Surrogate-model predictions

NbAs(103) (I41md)/CoPt(100) (P4/mmm) interface by ML-predicted r²SCAN+rVV10 → work of separation 2.99 J/m²
GaAs(111)A (F-43m)/La2O2S(0001) (P-3m1) interface by ML-predicted r²SCAN+rVV10 → work of separation 1.27 J/m²
NdTe(100) (Fm-3m)/AgGaTe2(110) (I-42d) interface by ML-predicted r²SCAN+rVV10 (remark: this method failed a lab check: work of separation) → work of separation 0.8 J/m²
Fe4N(111) (Pm-3m)/FePt(001) (P4/mmm) interface by ML-predicted r²SCAN+rVV10 → work of separation 5.45 J/m²
Ti2InN(0001) (P63/mmc)/CdCN2(01-12) (R-3m) interface by ML-predicted r²SCAN+rVV10 (remark: this method failed a lab check: work of separation) → work of separation 3.43 J/m²
P63/mmc Sr(10-11) on R-3m PtCoO2(11-20) by ML-predicted r²SCAN+rVV10 → work of separation 2.66 J/m²
Ti3AlC(100) (Pm-3m)/Hf2Si(001) (I4/mcm) interface by ML-predicted r²SCAN+rVV10 → work of separation 4.11 J/m²
BeSiN2(010) (Pna21)/BaCl2(001) (Pnma) interface by ML-predicted r²SCAN+rVV10 → work of separation 0.55 J/m²
TaSb2(20-1) (C2/m)/MoTe2(0001) (P63/mmc) interface by ML-predicted r²SCAN+rVV10 (remark: this method failed a lab check: work of separation) → work of separation 0.37 J/m²
RuAl(110) on MoC(10−11) (tungsten carbide structure) by ML-predicted r²SCAN+rVV10 (remark: this method has passed no lab check, and failed one on pairs that react) → work of separation 3.95 J/m²
P63/mmc Ti(0001) on Im-3m Nb(100) by ML-predicted r²SCAN+rVV10 → work of separation 4.23 J/m²
MgCu2(100) (Fd-3m)/K2S3(100) (Cmc21) interface by ML-predicted r²SCAN+rVV10 (remark: this method failed a lab check: work of separation) → work of separation 1.6 J/m²